ErPt<sub>3</sub>/AlGaN<sub>2</sub>(10-10) stack by ML-r²SCAN with HSE06 band edges (remark: this method failed a lab check; 4f levels left out) → E<sub>c</sub> − E<sub>F</sub> at the interface 2.13 eV
Ca<sub>2</sub>H<sub>3</sub>Pb<sub>4</sub>F<sub>15</sub> (space group Cmmm, #65) by ML-r²SCAN → ΔH<sub>f</sub> -2.76 eV per atom
Ti<sub>4</sub>NiC<sub>3</sub> (space group P6<sub>3</sub>/mmc, #194) by ML-r²SCAN → bulk modulus B<sub>0</sub> 203 GPa
BaRhPO<sub>4</sub>HF (space group P2<sub>1</sub>/c, #14) by ML-r²SCAN+U → electron effective mass 2.8 m₀
Zr9HgAu2 (space group Pm-3n) by ML-r²SCAN → free-carrier plasma frequency 3.07 eV
SrP2O6 (space group C2/m) by ML-r²SCAN (remark: without LO-TO splitting) → ω<sub>max</sub>(Γ) 1262 cm^-1
P-421c Pd4Se(001) on R-3m CdCN2(01-12) by ML-r²SCAN+rVV10 (remark: this method failed a lab check) → ideal work of separation 1.32 J/m2
Ca2Mg5Au3 (space group Cmc21) by ML-r²SCAN → bulk modulus B<sub>0</sub> 53 GPa
Au<sub>3</sub>Sm<sub>3</sub>Sb<sub>4</sub> (space group I-43d, #220) by ML-r²SCAN and r²SCAN+rVV10 → optical dielectric constant 22.3
YCuAl3 (space group Pnma) by ML-r²SCAN → free-carrier plasma frequency 3.62 eV
Tl3InBr4 (space group I4/mmm) by ML-r²SCAN and r²SCAN+rVV10 → low-frequency dielectric constant 23.6
Ni<sub>9</sub>Ba<sub>2</sub>Ge<sub>3</sub>(2 0 -1) (space group C2/c, #15) by ML-PBEsol → surface energy 1.07 J/m2
Mn<sub>2</sub>Zr (space group Cmc2<sub>1</sub>, #36) by ML-r²SCAN → estimated VBM–CBM gap 0.00 eV
IrSn<sub>8</sub>Ni<sub>7</sub>Ga<sub>16</sub>(1 1 1) (space group Fm-3m, #225) by ML-r²SCAN → work function φ 4.37 eV
Ta2Al3B8Ir2C (space group R-3m) by ML-r²SCAN → bulk modulus B<sub>0</sub> 252 GPa
SiO<sub>2</sub> with a crystalline ZrHfN<sub>2</sub> metal gate by ML-r²SCAN (remark: a learned potential made the glass) → ideal work of separation with unrelaxed surfaces 0.79 J/m2
Ge/In<sub>0.1875</sub>Ga<sub>0.8125</sub>As<sub>0.6875</sub>Sb<sub>0.3125</sub> on Si<sub>0.03</sub>Ge<sub>0.97</sub>(110) by ML-HSE06+SOC (remark: this method failed a lab check) → valence-band edge of the first layer above that of the second layer 0.01 eV
ZrSO<sub>4</sub> (space group Pmn2<sub>1</sub>, #31) by ML-HSE06 → estimated VBM–CBM gap 4.46 eV
In<sub>0.5</sub>Ga<sub>0.5</sub>Sb/CdSe<sub>0.6875</sub>Te<sub>0.3125</sub> on GaSb(001) by ML-HSE06+SOC (remark: this method failed a lab check) → conduction-band edge of the second layer above that of the first layer -0.35 eV
Sr4LaAlP2O4 (space group P21/m) by ML-HSE06 → shear modulus 38.1 GPa
K2HfTeO6 (space group R-3) by ML-r²SCAN → effective mass (holes) 2.99 m₀
SrCl<sub>2</sub> (space group P4<sub>2</sub>/nmc, #137) by ML-r²SCAN+rVV10 → directionally averaged lattice thermal conductivity κ<sub>l</sub> at 300 K for a monoisotopic composition (Peierls–Boltzmann equation, r2SCAN) 2.10 W/(m K)
P6<sub>3</sub>/mcm Ta<sub>5</sub>N<sub>6</sub>(0001) on top of C2/c Bi<sub>2</sub>Se<sub>3</sub>O<sub>10</sub>(100) by ML-r²SCAN+rVV10 (remark: this method failed a lab check) → ideal work of separation 3.33 J/m2
amorphous Zr64La17Lu15Hf4 oxide by ML-r²SCAN (remark: a learned potential made the glass) → static k value 22.5
CoLuKO<sub>3</sub> (space group Cmcm, #63) by ML-r²SCAN+U → estimated VBM–CBM gap 2.53 eV
RuCoCrSi (space group F-43m, #216) by ML-r²SCAN → bulk modulus B<sub>0</sub> 244 GPa
CaO/4H-SiC gate stack by ML-r²SCAN with hybrid band edges (remark: a learned potential made the glass; this method failed a lab check) → conduction-band edge of the insulator above that of the semiconductor -0.60 eV
YMgSbO (space group P4/nmm) by ML-r²SCAN → electron effective mass 0.68 m₀
P6/mmm TaB<sub>2</sub>(0001) on top of P4<sub>2</sub>/mnm TaO<sub>2</sub>(100) by ML-r²SCAN+rVV10 (remark: this method failed a lab check) → ideal work of separation 3.06 J/m2
Cd2OSe (space group Cm), N on O's site by ML-HSE06 (remark: further charges may be stable) → (0/−) thermodynamic transition level above the valence band edge 0.67 eV
Cu<sub>9</sub>Gd<sub>6</sub>AsO<sub>21</sub> (space group P2, #3), at 300 K by ML-r²SCAN → isotopically pure lattice thermal conductivity 5.3 W/(m K)
MgAs<sub>2</sub>O<sub>4</sub> (space group P4<sub>2</sub>/mbc, #135) by ML-r²SCAN+U and HSE06 → optical dielectric constant 3.49